- TaF5 in Pmc21: ML-r2SCAN + SOC spin-splitting energy ΔE (CB) 17.7 meV
- triclinic Hg₃S₈Sn₂Tl₂ in P1̄: ML-r2SCAN + SOC spin-splitting energy ΔE (CB) 0.0 meV
- orthorhombic InS₅TbZr in Pnma: ML-r2SCAN + SOC spin-splitting energy ΔE (CB) 0.0 meV
- C14H15BrN2O2S in P-1: ML-r2SCAN + SOC spin-splitting energy ΔE (CB) 0.0 meV
- InAuBr2 in C2/m: ML-r2SCAN + SOC spin-splitting energy ΔE (CB) 0.0 meV
- C7H12AgBrP2Sr7S in P-1: ML-r2SCAN + SOC spin-splitting energy ΔE (CB) 0.0 meV
- monoclinic AsMn₂N₇Na₁₀ in C2/c: ML-r2SCAN + SOC spin-splitting energy ΔE (CB) 0.0 meV
- cubic Rb₂Se in Fm3̄m: ML-r2SCAN + SOC spin-splitting energy ΔE (CB) 0.0 meV
- Rb2ZnSnCl6 in P1: ML-r2SCAN + SOC spin-splitting energy ΔE (CB) 13.0 meV
- Cs3NbO3S in P21/m: ML-r2SCAN + SOC spin-splitting energy ΔE (CB) 0.0 meV
- rhombohedral P₂PuS₆ in R3: ML-r2SCAN + SOC spin-splitting energy ΔE (CB) 25.5 meV
- trigonal Br₂SeSr₂ in P3̄m1: ML-r2SCAN + SOC spin-splitting energy ΔE (CB) 0.0 meV
- orthorhombic AcO₆PaTh in Imm2: ML-r2SCAN + SOC spin-splitting energy ΔE (CB) 12.3 meV
- orthorhombic Ba₉Br₉Cl₂H₄N₃ in Pna2₁: ML-r2SCAN + SOC spin-splitting energy ΔE (CB) 0.0 meV
- cubic Cl₆Fr₂GaK in Fm3̄m: ML-r2SCAN + SOC spin-splitting energy ΔE (CB) 0.0 meV
- rhombohedral HNOSn in R3m: ML-r2SCAN + SOC spin-splitting energy ΔE (CB) 0.1 meV